ML-PBEsol gives Fe5Mg2HfGe2C (P-42m) a shear modulus of 89 GPa. ML-r²SCAN gives InMnPd2 (Pmmn) a formation energy of -0.51 eV atom⁻¹.